Estimates for ideal, clean interfaces

Compound  Theory  Remark  Result
film of BaZnOS(010) on SrCaSi(101)  surrogate r²SCAN+rVV10  -  interface separation energy 0.6 J/m^2
film of ScSi(010) on Ti3AlC2(0001)  surrogate r²SCAN+rVV10  -  interface separation energy 2.8 J/m^2
PbO(001) (litharge structure) with a La(111) overlayer  surrogate r²SCAN+rVV10  this method failed a lab check: a work of adhesion's change between two substrates  work of interfacial separation per unit area 0.6 J/m^2
BaWO4(001) (scheelite structure) with a Zn(0001) overlayer  surrogate r²SCAN+rVV10  this method failed a lab check: a work of adhesion's change between two substrates  work of interfacial separation per unit area 0.3 J/m^2
film of monoclinic HfZrO4(001) [ferroelectric hafnia (100)] on Sr3BiN(100)  surrogate r²SCAN+rVV10  -  interface separation energy 2 J/m^2
Pbcn CaNb2O6(100) on F-43m AlP(110)  surrogate r²SCAN+rVV10  -  interface separation energy 0.5 J/m^2
film of Ti3Al(0001) on V(110)  surrogate r²SCAN+rVV10  -  interface separation energy 4.8 J/m^2
film of Pt(100) on AuSn(10-11)  surrogate r²SCAN+rVV10  -  interface separation energy 3.4 J/m^2
film of TbZn(111) on TaO2(101)  surrogate r²SCAN+rVV10  -  interface separation energy 2.5 J/m^2
film of PrPt2(111) on La4Ti3O12(01-12)  surrogate r²SCAN+rVV10  this method failed a lab check: work of separation  interface separation energy 2.3 J/m^2
film of Co2FeAl(110) on Hf3Te2(001)  surrogate r²SCAN+rVV10  -  interface separation energy 0.9 J/m^2
Ta2C(01−11) (anti-CdI2 structure) with a Sr(001) overlayer  surrogate r²SCAN+rVV10  this method has passed no lab check, and failed one on pairs that react  work of interfacial separation per unit area 1.6 J/m^2
film of Pt3Si(11-1) on NaCl(100)  surrogate r²SCAN+rVV10  this method failed a lab check: work of separation  interface separation energy 0.5 J/m^2
film of MoP2(111) on TlBr(110)  surrogate r²SCAN+rVV10  this method failed a lab check: work of separation  interface separation energy 0.6 J/m^2
film of NdMg2(110) on Lu(0001)  surrogate r²SCAN+rVV10  -  interface separation energy 2.2 J/m^2
film of HoRh(110) on MgTa2O6(101)  surrogate r²SCAN+rVV10  this method failed a lab check: work of separation  interface separation energy 1.8 J/m^2